Approximate values from a learned model for real and hypothetical materials (not calculations):

With ML-r²SCAN, we obtain for W alloyed with Y (T = 700 K) a free energy of grain boundary segregation of -1.9 eV.